Q: What does ML-r²SCAN+D3 give for amorphous germanium-antimony-tellurium-selenium (22 at.% Ge, 11 at.% Sb, 20 at.% Te and 47 at.% Se) (remark: a learned potential made the glass)?
A: The estimated band gap excluding tail states is 1.39 eV.

Task: estimate the ML-HSE06 hybrid DFT result for amorphous scandium-tellurium-sulfur (21 at.% Sc, 10 at.% Te and 69 at.% S) (remark: a learned potential made the glass).
Answer: estimated band gap excluding tail states 2.24 eV